Sr3Mn4Pb2Cl18 in P-31m by ML-r2SCAN+U+rVV10 -> hole eff. mass 8 m_e
Fm-3m Pb(111)/Fm-3m ScAs(100) by ML-r2SCAN+rVV10 (remark: this method failed a lab check) -> separation work 0.8 J m⁻²